These calculated values have been blurred a little, so none is exact

| compound | space group | system | functional | remark | result |
|---|---|---|---|---|---|
| zinc-blende GaAs | - | single In atom replacing Ga with the Cu-on-Ga substitution as its nearest neighbour | approximate HSE06 | - | binding energy (positive if they attract) (Cu_Ga(0) + In_Ga(0) → Cu_Ga–In_Ga(0)) 0.2 eV |
| α-Al2O3 | - | Cl_O-V_Al pair | approximate HSE06 | Cl_O–v_Al(+2) can rearrange into a lower defect; Cl_O–v_Al can rearrange into a lower defect; the host may rearrange around v_Al(+1); v_Al can rearrange into a lower defect | binding energy (positive if they attract) (Cl_O(+1) + v_Al(+1) → Cl_O–v_Al(+2)) 3.41 eV |
| m-ZrO2 | - | 1NN complex of the Cl_O substitutional defect with Nb substituting for Zr | approximate HSE06 | - | binding energy of the complex formed via Cl_O(0) + Nb_Zr(-1) → Cl_O–Nb_Zr(-1) 0.44 eV |
| zircon, ZrSiO4 | - | complex of an Al_Si substitution and a V_O vacancy | approximate HSE06 | - | complex binding energy for total charge +1 0.78 eV |
| hexagonal BN | - | N_B substitution paired with a hydrogen atom at an interstitial site | approximate HSE06 | - | complex binding energy for total charge +1 1.04 eV |
| monoclinic HfO2 | - | substitutional S on the O sublattice paired with a H atom at an interstitial site | approximate HSE06 | a level of S_O–H_i may be missing | neutral-state association energy 0.31 eV |
| anatase TiO2 | - | F_O-N_O complex | approximate HSE06 | F_O–N_O(+8) may not be converged; the host may rearrange around N_O(+7); N_O(+7) may not be converged | binding energy of the pair in charge state +8 -1.14 eV |
| CuAu-I ordered InGaAs2 | P-4m2 | Zn on Ga's site next to a vacancy of As, an ordered alloy | approximate HSE06 | - | binding energy evaluated at the valence band's top 0.83 eV |
| zinc-blende InP | F-43m | O at a site normally held by P and C on the P sublattice side by side | approximate HSE06 | - | pair binding energy for a Fermi level at mid-gap 0.51 eV |
| zinc-blende ZnTe | - | V_Te defect paired with interstitial H at nearest-neighbour distance | approximate HSE06 | v_Te–H_i can rearrange into a lower defect; v_Te can rearrange into a lower defect | binding energy for all-neutral constituents 0.98 eV |
| wurtzite AlN | - | vacancy on the N sublattice with substitutional Li on the Al site as its nearest neighbour | approximate HSE06 | - | energy lowering upon pairing, Li_Al(-2) + v_N(+1) → Li_Al–v_N(-1) 2.65 eV |
| β-Ga2O3 | C2/m | C on O's site next to Ge on Ga's site | approximate HSE06 | - | binding energy of the -1 complex 2 eV |
| cubic Y2O3 | Ia-3 | F_O-Zr_Y complex | approximate HSE06 | - | complex binding energy, F_O(+1) + Zr_Y(+1) → F_O–Zr_Y(+2) -0.08 eV |
| tetragonal GeO2 | - | As on the Ge sublattice directly beside Ga at a site normally held by Ge | approximate HSE06 | - | binding energy of the pair in charge state 0 0.5 eV |
| 4H-SiC | - | interstitial C with Si occupying one C site as its nearest neighbour | approximate HSE06 | Si_C–C_i(+2) has rearranged away from the named sites | binding energy for Si_C(0) + C_i(+2) → Si_C–C_i(+2) 3.04 eV |
| α-quartz SiO2 | P3221 | Zr replacing a Si atom paired with an extra, interstitial Cu atom | approximate HSE06 | - | charge-conserving binding energy for Zr_Si(0) + Cu_i(+1) → Zr_Si–Cu_i(+1) 0.72 eV |
| Hf0.5Zr0.5O2 in hafnia's polar orthorhombic form, with Hf and Zr in alternate (001) planes | - | complex of a single Ga atom replacing Hf and substitutional C on the O site at nearest-neighbour separation | approximate HSE06 | the host may rearrange around C_O(+4) | complex binding energy for total charge +3 2.81 eV |
| SiGe, ordered as zinc blende (the real alloy is random) | - | missing Ge atom beside substitutional P on the Si sublattice | approximate HSE06 | P_Si–v_Ge(-1) can rearrange into a lower defect; P_Si(+1) can rearrange into a lower defect; v_Ge(-2) can rearrange into a lower defect | energy gain upon P_Si(+1) + v_Ge(-2) → P_Si–v_Ge(-1) 1.75 eV |
| bulk 2H-WSe2 | - | N substituting for Se paired with a P atom occupying a Se site | approximate HSE06 | N_Se–P_Se(-2) has its parts in two layers | equilibrium binding energy at the conduction band's bottom -0.3 eV |
| fluorite CaF2 | - | Na at a site normally held by Ca paired with a single Y atom replacing Ca at nearest-neighbour distance | approximate HSE06 | - | association energy for Na_Ca(-1) + Y_Ca(+1) → Na_Ca–Y_Ca(0) 0.62 eV |
| bixbyite In2O3 | Ia-3 | Hf on In's site next to W on In's site | approximate HSE06 | - | binding energy (positive if they attract) (between neutral defects) -0.44 eV |
| wurtzite GaN | P63mc | complex of a Fe_Ga substitution and interstitial Be | approximate HSE06 | - | binding energy (positive if they attract) (Fe_Ga(-1) + Be_i(+2) → Fe_Ga–Be_i(+1)) 1.63 eV |
| antiferrodistortive SrTiO3 | - | nearest-neighbor pair of a Mg_Ti substitution and substitutional aluminum on the titanium sublattice | approximate HSE06 | sensitive to the host's soft mode; the perfect host can distort, which the reference lacks | complex binding energy for total charge -3 -0.51 eV |
| wurtzite ZnO | P63mc | F_O-V_O complex | approximate HSE06 | - | defect-pair binding energy for F_O(+1) + v_O(0) → F_O–v_O(+1) 0.26 eV |